All results below come from a machine-learned surrogate that estimates what the named method would give; none is a calculation or measurement. Some random noise has been added.

Result for the complex formed by interstitial aluminum and bismuth substituting for silicon in β-Si3N4 (P63/m), ML-predicted HSE06 level, association energy for neutral pair from neutral constituents (> 0 is attractive): about 5.7 eV.
According to ML-predicted r2SCAN, the dopant segregation energy for one Sb atom in place of a host Si atom at the junction of Mo3Ge and Si (111) (remark: an idealized interface) equals -0.52 eV.
Q: What is the ML-predicted r2SCAN segregation energy (negative when the best interface site is more stable than a site inside the semiconductor) for the Ta interstitial at the interface that Ge (100) forms with Ti2Cu3 (remark: an idealized interface)? A: about -3.7 eV.
Modelling a nearest-neighbor N(O)–Zn(La) pair in hexagonal La2O3 (P-3m1) with ML-predicted HSE06, one finds that the binding energy (positive if they attract) (between neutral defects) is 0.4 eV.
The association energy (positive means attraction) for neutral pair from neutral constituents that ML-predicted HSE06 assigns to a zinc dopant on a boron site adjacent to a nitrogen monovacancy in h-BN is 6.20 eV.
For the E_bind (energy released on pairing) for neutral pair from neutral constituents for a Hf interstitial defect neighboring a Ni interstitial defect in quartz-type germanium dioxide, the ML-predicted HSE06 value is -0.04 eV.
